Learned estimates of DFT results:

VCaSi2O7 (C2, #5) was studied in ML-r2SCAN+U, where its modulus of rigidity (G) equals 77 GPa.
the Co-Pt-Cu compound Co2Pt5Cu2 (P-3m1, #164) was studied in ML-r2SCAN meta-GGA, where its incompressibility equals 226 GPa.
Within ML-r2SCAN meta-GGA, the RuSb/diamond(110) interface is found to have an interface energy of 4.11 J/m².
Within ML-r2SCAN meta-GGA, a dilute Mn solute in W (Pm-3n) is found to have a heat of solution ΔH_sol from the pure element of 0.48 eV.
Within ML-HSE06 + spin-orbit coupling, the In0.1875Ga0.8125As0.1875Sb0.8125/AlSb0.9375As0.0625 heterojunction, strained to GaSb (001) (remark: this method failed a lab check) is found to have a valence band step from AlAs0.0625Sb0.9375 to In0.1875Ga0.8125As0.1875Sb0.8125 of 0.42 eV.
a MoO2(100) (P4_2/mnm) contact to BaNiO3(11-20) (P6_3/mmc) was studied in ML-r2SCAN+rVV10 with HSE06 band edges (remark: this method failed a lab check), where its n-type Schottky barrier equals 0.60 eV.
the hafnium chloride HfCl2 (R3m, #160) was studied in ML-r2SCAN+rVV10, where its incompressibility equals 42.8 GPa.
ErZrSiRh (P4mm) was studied in ML-r2SCAN meta-GGA, where its modulus of rigidity (G) equals 46.6 GPa.
the β-Ga0.75Al1.25O3/β-Ga2O3 heterojunction, strained to β-In2O3 (010) was studied in an ML model of a dielectric-dependent hybrid + spin-orbit coupling (remark: this method failed a lab check), where its conduction band step from β-Al1.25Ga0.75O3 to β-Ga2O3 equals -1.11 eV.
Within ML-r2SCAN meta-GGA, the V-Ni-Rh compound V2NiRh3 (Cmmm, #65) is found to have a plasma frequency of 3.95 eV.
the magnesium zirconium oxide Mg2ZrO4 (C2/m, #12) was studied in ML-r2SCAN meta-GGA, where its predicted Eg equals 4.29 eV.
Within ML-r2SCAN meta-GGA, the (1 1 0) surface of barium tungsten oxide Ba10W4O3 (I4/mmm, #139) is found to have an electron work function of 2.21 eV.
the lead beryllium sulfide Pb26BeS27 (R3m, #160) was studied in ML-r2SCAN meta-GGA, where its electronic contribution to the dielectric constant from r2SCAN equals 12.4.
LuMg(100) (Pm-3m) on Hf(10-11) (P6_3/mmc), lattice match 4 was studied in ML-r2SCAN+rVV10 (remark: this method failed a lab check), where its interfacial work of separation equals 2.77 J/m².
Within ML-r2SCAN with HSE06 band edges, Al replacing Ge (Al_Ge) in cadmium germanide Cd2Ge3 (Pbcn, #60) (remark: further charges may be stable) is found to have a (0/-) acceptor level above the valence band of 0.00 eV.
TaZrYBaN4 (Pm, #6) was studied in ML-r2SCAN meta-GGA, where its modulus of rigidity (G) equals 103 GPa.